Machine-learning estimates for real and hypothetical materials (not simulated directly):

compound; space group; case; method; remark; result
Ni5Li4O10; P-1, #2; -; ML-HSE06; -; electronic dielectric constant 5.72
K3BAs2; C2/c; Fe on K's site, in the growth that favours it most; ML-r2SCAN+rVV10 with HSE06 band edges; further charges may be stable; defect formation energy with E_F halfway between the VBM and CBM 3.18 eV
Fm-3m Rh2P(110) on C2/m CuAl(10-1); -; -; ML-r2SCAN+rVV10; this method failed a lab check; ideal work of separation (W_sep) 3.25 J/m²
cubic LaP(100) grown on rhombohedral NiBr2(0001); -; -; ML-r2SCAN+rVV10 with HSE06 band edges; -; valence-band offset (film minus the substrate) 2.27 eV